Surrogate-model predictions

ML-HSE06 gives arsenic in place of one hafnium atom next to substitutional titanium on the hafnium sublattice in monoclinic HfO2 a binding energy (positive if they attract) (As_Hf(-1) + Ti_Hf(-1) → As_Hf–Ti_Hf(-2)) of 0.01 eV.